Values estimated by a neural network (not first-principles results).

Q: What does ML-DFT (r2SCAN) give for glassy Al0.7Na0.3Ox (remark: a learned potential made the glass)?
A: The zero-frequency dielectric constant is 7.6.

Task: estimate the ML-DFT (r2SCAN) result for glassy Hf0.73Y0.18Al0.09Ox (remark: a learned potential made the glass).
Answer: zero-frequency dielectric constant 18.4

Task: estimate the ML-DFT (r2SCAN) result for glassy Al0.69Si0.24Ge0.07Ox (remark: a learned potential made the glass).
Answer: zero-frequency dielectric constant 7.35

Task: estimate the ML-DFT (r2SCAN) result for amorphous As64Sn20Zr16 oxide (remark: a learned potential made the glass).
Answer: zero-frequency dielectric constant 10.5

Task: estimate the ML-DFT (r2SCAN) result for amorphous Ge73Nb27 oxide (remark: a learned potential made the glass).
Answer: zero-frequency dielectric constant 8.2

Q: What does ML-DFT (r2SCAN) give for glassy Ge–Se–S (7 at.% Ge, 5 at.% Se and 88 at.% S) (remark: a learned potential made the glass)?
A: The zero-frequency dielectric constant is 4.88.

Q: What does ML-DFT (r2SCAN) give for glassy Sc0.69Y0.2Zr0.11Ox (remark: a learned potential made the glass)?
A: The zero-frequency dielectric constant is 20.6.

Q: What does ML-DFT (r2SCAN) give for glassy Nb–In–Te (26 at.% Nb, 19 at.% In and 55 at.% Te) (remark: a learned potential made the glass)?
A: The zero-frequency dielectric constant is 24.2.

Q: What does ML-DFT (r2SCAN) give for amorphous Ge4Se96 (remark: a learned potential made the glass)?
A: The zero-frequency dielectric constant is 8.0.

Q: What does ML-DFT (r2SCAN) give for glassy Si0.53Ge0.43Nb0.04Ox (remark: a learned potential made the glass)?
A: The zero-frequency dielectric constant is 4.70.

Q: What does ML-DFT (r2SCAN) give for glassy Si0.5Ti0.24Ga0.18Sn0.08Ox (remark: a learned potential made the glass)?
A: The zero-frequency dielectric constant is 7.6.

Task: estimate the ML-DFT (r2SCAN) result for amorphous Sb21In16W63 (remark: a learned potential made the glass).
Answer: zero-frequency dielectric constant 20.5